Q: What does ML-r2SCAN+rVV10 give for orthorhombic Cs4KBiTaO3 (Cmc21)?
A: The bulk modulus B is 12.1 GPa.

Q: What does ML-DFT-r2SCAN give for CaMg3Fe8 (R3m)?
A: The bulk modulus B is 86 GPa.

Q: What does ML-DFT-r2SCAN give for hexagonal Ca4CuC3 (P63/mcm)?
A: The estimated band-gap energy is 0.00 eV.

Task: estimate the ML-DFT-r2SCAN result for the cubic Ti2Mn3Zn3Ni4 (111) surface (Pm-3m).
Answer: workfunction 3.99 eV

Q: What does ML-RPBE give for the rhombohedral Ru3OsSi4 (10-11) surface (R-3m)?
A: The RPBE adsorption energy of S is -0.81 eV.

Task: estimate the ML-DFT-r2SCAN result for monoclinic Fe9Sn (C2/m).
Answer: bulk modulus B 159 GPa

Task: estimate the ML-r2SCAN+rVV10 result for the (011) surface of Rh2SnSi (Pmn21).
Answer: γ_surf 1.68 J m⁻²

Task: estimate the ML-DFT-r2SCAN result for Na2HfTe3 (C2/m).
Answer: effective hole mass 0.53 m_0